Within ML-r2SCAN+rVV10 with HSE06 band edges, C on Sb's site in Ga2AlSb3 (I-4m2) (remark: further charges may be stable) is found to have a (0/+1) CTL above the VBM of 0.0 eV.
Within ML-r2SCAN with HSE06 band edges, Te incorporated on the Bi sublattice in high-temperature monoclinic BiPO$_{4}$ (remark: further charges may be stable) is found to have a (0/+1) CTL above the VBM of 2.8 eV.
Within ML-r2SCAN with HSE06 band edges, a native N interstitial in tetragonal Si$_{2}$ON$_{2}$ (#139) (remark: further charges may be stable) is found to have a (0/+1) CTL above the VBM of 0.8 eV.
Within ML-HSE06 hybrid DFT, P incorporated on the Si sublattice in rhombohedral SiC (#160) (remark: further charges may be stable) is found to have a (0/+1) CTL above the VBM of 2.8 eV.
Ga on Zn's site in AgZnGaSe3 (Pc) was studied in ML-r2SCAN+rVV10 with HSE06 band edges (remark: further charges may be stable), where its (0/+1) CTL above the VBM equals 1.5 eV.
Within ML-DD-RSH-CAM, a S monovacancy in monoclinic SnRa$_{5}$S$_{6}$ (#12) (remark: further charges may be stable) is found to have a (0/+1) CTL above the VBM of 2.7 eV.
Within ML-HSE06 hybrid DFT, F on Se's site in W3Te2Se4 (P-6m2) (remark: further charges may be stable) is found to have a (0/+1) CTL above the VBM of 0.6 eV.
An O monovacancy in orthorhombic ZnBa$_{2}$O$_{3}$ (#62) was studied in ML-HSE06 hybrid DFT (remark: further charges may be stable), where its (0/+1) CTL above the VBM equals 2.9 eV.
Fe on Sm's site in SmOF (R-3m) was studied in ML-r2SCAN with HSE06 band edges (remark: further charges may be stable; 4f levels left out), where its (0/+1) CTL above the VBM equals 1.4 eV.
Within ML-HSE06 hybrid DFT, N on O's site in NiO2 (P-3m1) (remark: further charges may be stable) is found to have a (0/+1) CTL above the VBM of 0.6 eV.
A Se monovacancy in trigonal Ca$_{2}$RaSe$_{3}$ (#164) was studied in ML-r2SCAN+rVV10 with HSE06 band edges (remark: further charges may be stable), where its (0/+1) CTL above the VBM equals 2.5 eV.
Sm incorporated on the Hg sublattice in monoclinic Zn$_{2}$HgSe$_{3}$ (#9) was studied in ML-HSE06 hybrid DFT (remark: further charges may be stable; 4f levels left out), where its (0/+1) CTL above the VBM equals 1.4 eV.